# Predictions of a model fitted to DFT

formula	symmetry	system	method	remark	result
tetragonal Ba2YTaO6	I4/m, #87	neutral oxygen vacancy defect, O-rich	ML-DFT-r2SCAN	-	defect formation energy 7.08 eV
orthorhombic SrCaAgSi3	Fmmm, #69	neutral calcium vacancy defect, Ca-rich	ML-DFT-r2SCAN	-	defect formation energy 3.25 eV
TiGa3/AlGaAs2 (001) stack	-	-	ML-r2SCAN with HSE06 band edges	this method failed a lab check	barrier height Φ_Bn 0.84 eV
tetragonal V2CuSn	P4/mmm, #123	-	ML-DFT-r2SCAN	-	plasma energy 3.32 eV
γ-Sr2GeSe4 (100) with a cubic GaN (110) overlayer	-	-	ML-r2SCAN+rVV10	this method failed a lab check	work of separation (WoS) 0.75 J/m2
amorphous Sb21Te10Ag8Se61	-	-	ML-r2SCAN+rVV10	a learned potential made the glass	Young's modulus 21.2 GPa
Mo8TcS15	P3m1	-	ML-r2SCAN and r2SCAN+rVV10	-	ε(0) 12.7
monoclinic RbAcSnS4	P2_1/m, #11	-	ML-DFT-r2SCAN	-	compression modulus 21.7 GPa